Machine-learning estimates, not calculations

| crystal | symmetry | case | functional | remark | result |
|---|---|---|---|---|---|
| 4H-SiC | P63mc | As_C substitution next to Cl at a C site | ML-estimated HSE06 | shallow levels aren't counted | location of ε(+2/+1) above the valence band edge 2.3 eV |
| HfO2 | Pca21 | extra H atom between lattice sites adjacent to the Ti-on-Hf substitution | estimated HSE06 | - | binding energy of the complex formed via Ti_Hf(0) + H_i(+1) → Ti_Hf–H_i(+1) 0.21 eV |